# Estimates from a network trained on simulations for real and hypothetical materials

Formula	Space group	System	Method	Remark	Result
monolayer WSi2N4 on Co(0001)	-	-	ML-r2SCAN+rVV10 with HSE06 band edges	this method failed a lab check	electron barrier height 1.01 eV
NbTe2I2 bilayer	-	-	ML-r2SCAN+rVV10	this method failed a lab check	interlayer separation energy 0.238 J/m²
Hg3Be3Tm2BaTe10	P1	-	ML-r2SCAN+rVV10	-	average lattice thermal conductivity κL at room temperature without isotope scattering (Boltzmann transport equation, r2SCAN) 0.50 W/(m·K)
zinc metavanadate (ZnV2O6)	C2/c	(010) surface plane, from the bulk band edges	ML-r2SCAN+U	-	valence band maximum below the vacuum level 8.77 eV